Please note that all values here are machine-learned estimates of the indicated method's results, not actual calculations or measurements. Some random noise has been added.

ML-estimated HSE06 neutral-interstitial binding energy for the vacancy-dopant cluster Se2V in silicon after capturing Pd at an interstitial site: 2.2 eV.
We consider Ce(001) deposited over Mn at a dose of 7.7e14 cm^-2 on Ta2C(01-11) (remark: this method has passed no lab check, and failed one on pairs that react), for which the ML-estimated r²SCAN+rVV10 film-substrate work of separation (including relaxation, with the impurity remaining on the surface where it is more stable) is 3.8 J m⁻².
The incremental binding energy (separate cluster and interstitial minus the combined complex, all neutral) that ML-estimated HSE06 assigns to one vanadium atom in an interstitial position bound to a cluster of two S substituted next to a vacancy in α-Ge is 2.64 eV.
For the binding energy (positive if bound) for neutral pair from neutral constituents of a nearest-neighbor Te_As–v_In pair in CuAu-I ordered In0.5Ga0.5As (#115, an ordered alloy), ML-estimated HSE06 yields 1.6 eV.
If you need the binding energy for neutral defects (positive if bound) for the (O_P–N_P) defect complex in InP, ML-estimated HSE06 gives 0.51 eV.
ML-estimated HSE06 pair binding energy for neutral pair from neutral constituents (positive if bound) for a vacancy on the zinc sublattice complexed with cadmium at the zinc position (V_Zn–Cd_Zn) in ZnTe: 0.5 eV.
This section concerns a complex of a bromine dopant on an antimony site and a carbon dopant on a gallium site in zinc-blende gallium(III) antimonide (F-43m), whose binding energy (positive if they attract) (between neutral defects) in ML-estimated HSE06 is 0.9 eV.
Result for a defect pair of a Cr-on-In substitution and an interstitial Co atom in CuAu-I ordered In0.5Ga0.5As (P-4m2, No. 115, ordered alloy phase), ML-estimated HSE06 level, complex binding energy (isolated defects minus complex) for neutral pair from neutral constituents: 1.0 eV.
Entry for a defect pair of bismuth on the lanthanum site and manganese in an interstitial position (Bi_{La}–Mn_{i}) in rhombohedral perovskite lanthanum aluminate: ML-estimated HSE06 pair binding energy (neutral pair from neutral constituents, isolated defects minus complex) = about 1.84 eV.
This section concerns Ga at a site normally held by Si where Nb3Ga2 meets Si(110) (remark: an idealized interface), whose interfacial segregation energy (energy at the preferred interface site, taking the semiconductor interior as zero) in ML-estimated r²SCAN is about -0.86 eV.
Q: What is the ML-estimated r²SCAN interfacial segregation energy (energy at the preferred interface site, taking the semiconductor interior as zero) for the Na_i defect in the interfacial region of VSi2/Ge(001) (remark: an idealized interface)? A: about -1.6 eV.
Turning to substitutional B sitting between the CaSi film and the Ge(110) surface (remark: an idealized interface), the ML-estimated r²SCAN solute segregation energy (energy with the dopant at its preferred interface site less that with it in the semiconductor) amounts to about -0.4 eV.
For the Cu(111)/MgF2(110) interface with 1.0e15 atoms/cm² of C (remark: this method failed a lab check: a work of adhesion's change between two substrates), the relaxed work of separation (cost per unit area of detaching the film, with the impurity on the more favourable face) expected from ML-estimated r²SCAN+rVV10 is 0.6 J m⁻².
For the work of adhesion (energy per area to part the interface into relaxed surfaces, leaving the impurity where the energy is lower) for Pt(111) on WO3(010) with 5.4 atoms of Ti per square nanometre between them (remark: not checked against measurements), the ML-estimated r²SCAN value is about 1.7 J m⁻².
